README: all listed values are machine-learned estimates of what the stated method would give and should not be cited as calculations or measurements. Some random noise has been added.

For a single H interstitial and an interstitial F atom on neighbouring sites in fluorite CaF2, ML-estimated HSE06 gives the binding energy (neutral pair relative to its separate neutral parts, positive if bound) as 5.61 eV.
The table lists the ML-estimated r2SCAN interface segregation energy for a single Mo interstitial at the amorphous Al0.5Ca0.5O0.91N0.23/Si3Ge(001) interface (remark: an idealized interface; a learned potential made the glass) as -0.3 eV.
The entry for Pt(111) bonded to O-ended delafossite-type PtCoO2(0001) with Cl at a coverage of 0.43 ML in between (remark: not checked against measurements) records the ML-estimated r2SCAN relaxed interfacial work of separation as 0.04 J/m².
If ML-estimated HSE06 is used for a single Pt interstitial and Nb substituting for Si side by side in SiGe (F-43m), the resulting neutral complex binding energy is about 2.2 eV.
Estimated binding energy for the first-neighbour pair formed by a single Ga atom replacing Hf and the Ni_Hf substitutional defect in HfSiO4 (I41/amd) (remark: all defects neutral) (ML-estimated HSE06): about 0.8 eV.
